* InBi2Te (C2/m): ML-r²SCAN+rVV10 reflectivity at 650 nm 74.3 %
* Mn2Cr3Bi3Te9I (P1): ML-r2SCAN meta-GGA reflectivity at 650 nm 43.1 %
* Y4AlS4 (I4/m): ML-r2SCAN meta-GGA reflectivity at 650 nm 46.7 %
* HfTi3Mn4 (P4/mmm): ML-r2SCAN meta-GGA reflectivity at 650 nm 43.2 %
* Mo2NiPt3 (Pmmn): ML-r2SCAN meta-GGA reflectivity at 650 nm 63.2 %
* ScPd4Zn3 (I4/mmm): ML-r2SCAN meta-GGA reflectivity at 650 nm 54.7 %
* SnLaAg2Ge2 (P-3m1): ML-r2SCAN meta-GGA reflectivity at 650 nm 57.0 %
* Pd3CuGa4 (C2): ML-r2SCAN meta-GGA reflectivity at 650 nm 60.1 %